ML-DFT-r2SCAN gives Ni3Nb on amorphous Al2O3 (remark: a learned potential made the glass) a unrelaxed work of separation of 1.8 J/m².
ML-DFT-r2SCAN predicts that crystalline BeAlN2 on amorphous HfO2 (remark: a learned potential made the glass) has a unrelaxed work of separation of 3.2 J/m².
ML-DFT-r2SCAN gives a ScRh electrode on a-ZrO2 (remark: a learned potential made the glass) a unrelaxed work of separation of 3.6 J/m².
ML-DFT-r2SCAN gives a crystalline V3Al electrode on a-HfSiO4 (remark: a learned potential made the glass) a unrelaxed work of separation of 2.2 J/m².
ML-DFT-r2SCAN predicts that TiHf on amorphous ZrO2 (remark: a learned potential made the glass) has a unrelaxed work of separation of 4.7 J/m².
ML-DFT-r2SCAN gives BaCu on amorphous Al2O3 (remark: a learned potential made the glass) a unrelaxed work of separation of 2.1 J/m².
ML-DFT-r2SCAN gives a crystalline Ti3HfN4 electrode on a-ZrO2, with 2 O/nm² at the interface (remark: a learned potential made the glass) a unrelaxed work of separation of 3.7 J/m².
ML-DFT-r2SCAN predicts that a crystalline W3HfN4 electrode on a-ZrO2, with 2 O/nm² at the interface (remark: a learned potential made the glass) has a unrelaxed work of separation of 3.9 J/m².
ML-DFT-r2SCAN gives Mo3Ru on amorphous HfSiO4 (remark: a learned potential made the glass) a unrelaxed work of separation of 1.7 J/m².
ML-DFT-r2SCAN gives a crystalline Hf3ZrC4 electrode on a-Al2O3 (remark: a learned potential made the glass) a unrelaxed work of separation of 1.5 J/m².
ML-DFT-r2SCAN gives crystalline TiAlN2 on amorphous HfO2 with 7 O/nm² between them (remark: a learned potential made the glass) a unrelaxed work of separation of 5.0 J/m².
ML-DFT-r2SCAN predicts that Ca3Y on amorphous ZrO2 (remark: a learned potential made the glass) has a unrelaxed work of separation of 3.9 J/m².